# Values estimated by a neural network for materials that may not exist (not simulated directly)

ML-r²SCAN+rVV10 run on magnesium germanium arsenide (001) [I4̄2d] on titanium dioxide (100) [P4₂/mnm] (remark: this method failed a lab check) finished: work of separation per unit area = 0.9 J m-2
ML-r²SCAN+rVV10 run on CaZn₂P₂(0001) [P3̄m1] on strontium oxide (100) [Fm3̄m] (remark: this method failed a lab check) finished: work of separation per unit area = 0.8 J m-2
ML-r²SCAN+rVV10 run on lanthanum tantalate (001) [P2₁/c] on AlTi₄N₃(0001) [P6₃/mmc] (remark: this method failed a lab check) finished: work of separation per unit area = 2.4 J m-2
ML-r²SCAN+rVV10 run on Ca₃BiN(110) [Pm3̄m] on gallium oxide (011̄2) [R3̄c], lattice match 2 (remark: this method failed a lab check) finished: work of separation per unit area = 1.4 J m-2
ML-r²SCAN+rVV10 run on Ti₂AlN(0001) [P6₃/mmc] on copper(110) [Fm3̄m], lattice match 3 (remark: this method failed a lab check) finished: work of separation per unit area = 4.2 J m-2
ML-r²SCAN+rVV10 run on ThIr₅(112̄1) [P6/mmm] on copper cadmium germanium selenide (001) [I4̄2m] (remark: this method failed a lab check) finished: work of separation per unit area = 2.1 J m-2
ML-r²SCAN+rVV10 run on ErAuSn(110) [F4̄3m] on Ag₂BaS₂(101̄1) [P3̄m1], lattice match 3 (remark: this method failed a lab check) finished: work of separation per unit area = 1.2 J m-2
ML-r²SCAN+rVV10 run on titanium disilicide (010) [Cmcm] on palladium silicide (112̄1) [P6̄2m] (remark: this method failed a lab check) finished: work of separation per unit area = 3.0 J m-2